Formula	Space group	System	Functional	Remark	Result
tetragonal Sr$_{13}$Bi$_6$O$_4$	P4/mmm	-	ML-DFT-r2SCAN	-	predicted bandgap energy 0.45 eV
Si$_{1-x}$Ge$_x$ (x = 0.875)/ZnSe, pseudomorphic on ZnS$_{0.75}$Te$_{0.25}$(001)	-	-	ML-HSE06+SOC	this method failed a lab check	conduction band step from Si$_{0.125}$Ge$_{0.875}$ to ZnSe 0.02 eV
orthorhombic Ca$_2$Pd$_5$Ga$_4$	Fmmm	(001)-oriented surface	ML-DFT-r2SCAN	-	E$_{ads}$(O) from r2SCAN -1.19 eV
tetragonal Co$_4$CaSe$_5$	I$\bar{4}$	point defect Ag$_\text{Co}$	ML-r2SCAN+rVV10 with HSE06 band edges	further charges may be stable	(0/-1) thermodynamic transition level above the valence band edge 0.78 eV
Rb3In13As10	R3m	-	ML-r2SCAN+rVV10	-	shear modulus of elasticity 25.3 GPa
cubic O	Fd$\bar{3}$m	point defect P$_\text{O}$	ML-DFT-r2SCAN	further charges may be stable	(0/-1) thermodynamic transition level above the valence band edge 3.24 eV
beta-W	-	isolated Bi solute atom	ML-DFT-r2SCAN	-	E$_{sol}$ relative to the pure solute element 3.85 eV
orthorhombic CaSO$_4$ (010)/rhombohedral SnSb$_2$Te$_4$ (0001) junction, coincidence cell 2	-	-	ML-r2SCAN+rVV10 with HSE06 band edges	-	valence band step from SnSb$_2$Te$_4$ to CaSO$_4$ -3.93 eV
Ba$_x$Sr$_{1-x}$TiO$_3$ (x = 0.5)/PbSnO$_3$, pseudomorphic on SmScO$_3$(001)	-	-	an ML model of a dielectric-dependent hybrid+SOC	this method failed a lab check	conduction band step from Ba$_{0.5}$Sr$_{0.5}$TiO$_3$ to PbSnO$_3$ 0.12 eV
cubic Ba$_3$As$_2$	Fm$\bar{3}$m	-	ML-r2SCAN+rVV10	without LO-TO splitting	highest-frequency Γ mode without LO–TO splitting 135 1/cm
orthorhombic K$_2$NaLuAs$_2$	Ibam	-	ML-r2SCAN+rVV10	-	electron effective mass 0.48 m_e
a-HfSiO$_x$N$_y$ (Hf:Si = 75:25, O:N = 78:22)	-	-	ML-r2SCAN+rVV10	a learned potential made the glass	E$_{form}$ -3.05 eV/atom